Estimates for ideal, clean interfaces

{"compound": "CuPd(110)/TaN-terminated ε-Fe2N-structured Ta₂N(112̄1)", "method": "estimated r2SCAN+rVV10", "remark": "this method has passed no lab check, and failed one on pairs that react", "work of separation [J/m²]": 3.94}
{"compound": "LaOCl(001) with an Au(110) overlayer", "method": "estimated r2SCAN+rVV10", "remark": "this method failed a lab check: work of separation", "work of separation [J/m²]": 0.48}
{"compound": "Sr₃SiO(100) with a ScB₁₂(110) overlayer", "method": "estimated r2SCAN+rVV10", "remark": "this method failed a lab check: work of separation", "work of separation [J/m²]": 1.95}
{"compound": "Ir(110) with a TiTc(110) overlayer", "method": "estimated r2SCAN+rVV10", "work of separation [J/m²]": 5.73}
{"compound": "P63/mmc Zn(0001) on P-6m2 ZrTe(11-20)", "method": "estimated r2SCAN+rVV10", "work of separation [J/m²]": 1.31}
{"compound": "AlB2-type YSi₂(101̄0) with a Co₂FeAl(100) overlayer", "method": "estimated r2SCAN+rVV10", "work of separation [J/m²]": 5.13}
{"compound": "Sr₂TiO₄(001) with a CaP(101̄0) overlayer", "method": "estimated r2SCAN+rVV10", "work of separation [J/m²]": 0.89}
{"compound": "P4/mmm TaRu(101) on Fm-3m AgBr(100)", "method": "estimated r2SCAN+rVV10", "remark": "this method failed a lab check: work of separation", "work of separation [J/m²]": 1.69}
{"compound": "TaSi₂(101̄0) with a HfW₂(111) overlayer", "method": "estimated r2SCAN+rVV10", "work of separation [J/m²]": 5.01}
{"compound": "CaPtF₆(011̄2) with a Pd₂B(010) overlayer", "method": "estimated r2SCAN+rVV10", "remark": "this method failed a lab check: work of separation", "work of separation [J/m²]": 0.84}
{"compound": "Ag₂MoO₄(110) with a hexagonal BN(0001) overlayer", "method": "estimated r2SCAN+rVV10", "work of separation [J/m²]": 0.4}
{"compound": "Rb₂PbCl₆(110) with a BaAgSb(101̄0) overlayer", "method": "estimated r2SCAN+rVV10", "work of separation [J/m²]": 1.61}
{"compound": "AlB2-type YSi₂(101̄1) with a ZrTe₂(0001) overlayer", "method": "estimated r2SCAN+rVV10", "work of separation [J/m²]": 0.49}
{"compound": "AlGaN₂(010) [wurtzite (10-10)] with a RbHoS₂(101̄1) overlayer", "method": "estimated r2SCAN+rVV10", "work of separation [J/m²]": 0.7}
{"compound": "CuInS₂(110) with a NaCl(110) overlayer", "method": "estimated r2SCAN+rVV10", "work of separation [J/m²]": 0.68}
{"compound": "ScNi₂(111) with a Ta₃B₂(110) overlayer", "method": "estimated r2SCAN+rVV10", "work of separation [J/m²]": 4.75}
{"compound": "PdCoO₂(011̄2) with a Ni₃Si(110) overlayer", "method": "estimated r2SCAN+rVV10", "work of separation [J/m²]": 2.8}
{"compound": "Na₂PtO₂(010) with a HgPo(100) overlayer", "method": "estimated r2SCAN+rVV10", "remark": "this method failed a lab check: work of separation", "work of separation [J/m²]": 0.94}
{"compound": "PrMg(110) with a Rh₂P(110) overlayer", "method": "estimated r2SCAN+rVV10", "work of separation [J/m²]": 3.48}
{"compound": "MnPS₃(001) with a LaRh₂(111) overlayer", "method": "estimated r2SCAN+rVV10", "remark": "this method failed a lab check: work of separation", "work of separation [J/m²]": 1.56}
{"compound": "TaSi₂(101̄0) with an Y₂C(101̄4) overlayer", "method": "estimated r2SCAN+rVV10", "work of separation [J/m²]": 2.83}
{"compound": "ScAl₃C₃(0001) with a rhombohedral CuAlO₂(112̄0) overlayer", "method": "estimated r2SCAN+rVV10", "work of separation [J/m²]": 1.68}
{"compound": "CaMoO₄(001) with a ZrSi(010) overlayer", "method": "estimated r2SCAN+rVV10", "remark": "this method failed a lab check: work of separation", "work of separation [J/m²]": 1.12}
{"compound": "MgF₂(100) with a Tm₂O₂S(011̄1) overlayer", "method": "estimated r2SCAN+rVV10", "work of separation [J/m²]": 0.81}